Machine-learning estimates, not calculations

- niobium carbide (100)/triclinic HZO(110) [baddeleyite (110)]: ML-r2SCAN+rVV10 (remark: this method failed a lab check: work of separation) interfacial work of separation 1.21 J/m²
- PbTi3O7(001)/cubic zinc sulfide (111)A: ML-r2SCAN+rVV10 interfacial work of separation 0.87 J/m²
- SrPd2(110)/LaPb3(110): ML-r2SCAN+rVV10 interfacial work of separation 1.96 J/m²
- YbIn(110)/zinc diarsenide (100): ML-r2SCAN+rVV10 (remark: this method failed a lab check: work of separation) interfacial work of separation 1.34 J/m²
- Fdd2 Y3Ge5(001) on P6/mmm BaAg5(10-10): ML-r2SCAN+rVV10 interfacial work of separation 1.5 J/m²
- barium(110)/yttrium fluoride (001): ML-r2SCAN+rVV10 (remark: this method failed a lab check: a work of adhesion's change between two substrates) interfacial work of separation 0.84 J/m²
- iridium(111)/CaAgAs(0001): ML-r2SCAN+rVV10 (remark: this method failed a lab check: work of separation) interfacial work of separation 1.84 J/m²
- Fm-3m NiSi2(110) on R-3m Sb(0001): ML-r2SCAN+rVV10 interfacial work of separation 0.68 J/m²
- rhombohedral lanthanum aluminate (10-14)/silicon carbide (110) (F-43m): ML-r2SCAN+rVV10 interfacial work of separation 3.27 J/m²
- tantalum hemicarbide (0001)/calcium sulfate (001): ML-r2SCAN+rVV10 (remark: this method failed a lab check: work of separation) interfacial work of separation 0.67 J/m²
- Fm-3m Co(111) on Pa-3 MgSe2(100): ML-r2SCAN+rVV10 (remark: this method failed a lab check: work of separation) interfacial work of separation 1.7 J/m²
- lithium(110)/rubidium sulfide (110): ML-r2SCAN+rVV10 (remark: this method failed a lab check: work of separation) interfacial work of separation 0.49 J/m²
- MnPd(001)/iron monoboride (001): ML-r2SCAN+rVV10 interfacial work of separation 4.13 J/m²
- ditungsten boride (101)/germanium(100): ML-r2SCAN+rVV10 (remark: this method failed a lab check: work of separation) interfacial work of separation 3.24 J/m²
- CuPd(110)/osmium dioxide (101): ML-r2SCAN+rVV10 (remark: this method has passed no lab check, and failed one on pairs that react) interfacial work of separation 1.99 J/m²
- thorium tetrachloride (101)/dysprosium chloride (010): ML-r2SCAN+rVV10 interfacial work of separation 0.18 J/m²
- niobium monoboride (010)/Ca3PN(100): ML-r2SCAN+rVV10 (remark: this method failed a lab check: work of separation) interfacial work of separation 2.06 J/m²
- ScAlN2(110) [wurtzite (10-10)]/chromium sulfide bromide (001): ML-r2SCAN+rVV10 interfacial work of separation 0.44 J/m²
- Ti3Ge(110)/ScPtSb(110): ML-r2SCAN+rVV10 (remark: this method failed a lab check: work of separation) interfacial work of separation 2.27 J/m²
- Y2BiO2(001)/thallium bromide (100): ML-r2SCAN+rVV10 (remark: this method failed a lab check: work of separation) interfacial work of separation 0.82 J/m²
- dysprosium oxide (110)/CuBS2(101): ML-r2SCAN+rVV10 interfacial work of separation 1.3 J/m²
- tungsten carbide (11-20)/Ti6O(0001): ML-r2SCAN+rVV10 interfacial work of separation 6.35 J/m²
- Fm-3m InTe(110) on Cmcm TaB(010): ML-r2SCAN+rVV10 interfacial work of separation 2.79 J/m²
- ruthenium diboride (110)/copper(I) chloride (100): ML-r2SCAN+rVV10 (remark: this method failed a lab check: work of separation) interfacial work of separation 1.25 J/m²